Estimates, from a fitted model

# ML-estimated band gap [electron-volts]; ML-estimated Vickers hardness [GPa]; ML-estimated thermal conductivity [W/(m K)]; ML-estimated average atomic volume [Å³]; ML-estimated formation enthalpy [eV/atom]
Br8 Hf3 I4: 3.02 0.79 0.71 35.3 -1.37
cesium potassium europium fluoride Cs<sub>2</sub>KEuF<sub>6</sub> (Fm-3m): 4.79 2.04 1.39 21.2 -3.47
HfS0.2Se1.8: 1.16 2.07 3.73 24.6 -1.51
BiOBr<sub>0.18</sub>Cl<sub>0.82</sub>: 3.10 1.25 0.92 19.03 -1.33
As5 In6 Sb1: 0.23 3.37 7.7 28.9 -0.26
Tl0.98Na0.02InSe2: 1.30 1.07 0.56 27.9 -0.58
Ag2 Ge3 Hg1 S8: 2.28 1.99 0.57 22.0 -0.37
P2Pd2.4Ni0.6S8: 1.91 2.19 2.81 22.3 -0.40
Na0.75Ag0.25InSe2 (I-42d): 1.97 1.33 0.89 27.4 -0.80
Ag7 Fe1 Se3 Te2: 0.51 0.80 0.262 22.2 -0.17
zinc gallium aluminum selenide ZnGa<sub>1.94</sub>Al<sub>0.06</sub>Se<sub>4</sub>: 2.49 3.03 3.24 23.8 -0.81
Fe<sub>0.93</sub>Zn<sub>2.022</sub>Ga<sub>0.0442</sub>Tl<sub>0.0038</sub>O<sub>3</sub>: 2.70 5.4 6.1 11.50 -1.72
indium gallium nitride In<sub>0.91</sub>Ga<sub>0.09</sub>N: 1.10 8.3 33.9 15.03 -0.14
sodium zinc cadmium phosphide NaZn<sub>0.08</sub>Cd<sub>3.92</sub>P<sub>3</sub>: 1.07 1.98 1.92 22.6 -0.28
magnesium zinc oxide Mg<sub>0.4</sub>Zn<sub>0.6</sub>O: 4.17 5.8 17.6 11.85 -2.32
Ba1 Eu2 O14 P4: 3.21 7.5 3.61 13.00 -3.03
thallium selenide Tl<sub>2</sub>Se<sub>3</sub>: 1.08 0.60 0.54 28.1 -0.23
As1.7P0.3S3 (P21/c): 2.50 0.445 1.50 24.0 -0.21
O8 P1 Sc1 Sr4: 5.48 7.0 1.57 14.19 -3.38
Rb1 S6 Sb2 Tb1: 1.80 1.39 0.69 26.2 -0.99
As2 Ba1 O11 Ta2: 3.85 5.8 2.57 14.97 -2.49
O6 Sb1 Ti1 Y1: 3.49 7.5 4.91 12.36 -2.89
strontium lithium titanium oxide SrLi<sub>2</sub>TiO<sub>4</sub> (Fm-3m): 4.48 6.0 2.83 11.67 -2.95
potassium gallium selenide KGa<sub>2</sub>Se<sub>6</sub>: 2.13 1.73 1.05 27.6 -0.69